ML estimates for possibly hypothetical materials

ML-r2SCAN meta-GGA run on Sc6Ni5Zn (Cmmm) finished: mean interband ε2 from 800 to 2500 nm = 14.8
ML-r²SCAN+U run on CrFeLi2O4 (I-4m2) finished: lead of parallel spins over the best other order = -122 meV per magnetic atom
ML-r²SCAN+rVV10 run on film of Pd(111) on HfO2(210) (polar orthorhombic hafnia structure) (remark: this method failed a lab check) finished: work of adhesion (at most twice the metal's surface energy) = 1.47 J/m²
ML-r²SCAN with HSE06 band edges run on BeSrNa4O4 (C2/c), Be-on-Na antisite, at the chemical potential limit most favorable to the defect (remark: further charges may be stable) finished: formation energy with Fermi level at valence band top (charge 0) = 2.38 eV